PdBi₂Li₈O₁₀ (space group C2/m, #12), (010)-oriented surface
functional: ML-r2SCAN
mean of the two principal surface stresses (tension positive): 1.12 N/m

PdTi₂HfB (space group P4/mmm, #123)
functional: ML-r2SCAN
magnetization M: 0.001 μ_B/atom

Ba2SnS4 (space group Ama2), (100) surface
functional: ML-r2SCAN+rVV10
estimated forbidden gap width at the crystal surface: 2.84 eV

TiBeN₂ (space group Pna2₁, #33), absolute temperature 300 K
functional: ML-r2SCAN
ρc_v: 2.66 MJ/(m³ K)

OMo₄Ge₂Si₈ (space group I4/mmm, #139)
functional: ML-r2SCAN
T_Debye: 706 K

junction between CdTe and CdₓMg₁₋ₓTe (x = 0.25), coherently strained to (110)-oriented CdTe
functional: ML-HSE06 with spin–orbit coupling
estimated bandgap of CdTe: 1.27 eV

PuMgF₆ (space group Fm3̄m, #225)
functional: ML-r2SCAN
CB1–CB2 separation within the CBM spin channel: 0.06 eV

CoPb₂F₆ (space group P4₂/ncm, #138)
functional: ML-r2SCAN+U
volumetric mass density: 7.20 g/cm³

TiGe₂(111) [Fddd]/Ca₄Sb₂O(001) [I4/mmm] Schottky contact
functional: ML-r2SCAN+rVV10 with HSE06 band edges
remark: this method failed a lab check
hole Schottky barrier: 0.46 eV

Cu₃SrSi₂ (space group Cmcm, #63)
functional: ML-r2SCAN
cohesive energy: 4.06 eV per atom

PtBi₂O₅ (space group Pnma, #62)
functional: ML-r2SCAN shifted to the HSE06 gap with spin–orbit coupling
absorption coefficient at 589 nm from direct transitions: 3.9 per μm

PtPd₃ScB (space group P6/mmm, #191)
functional: ML-r2SCAN
root mean square (RMS) electron velocity on the Fermi surface: 5.54 ×10⁵ m/s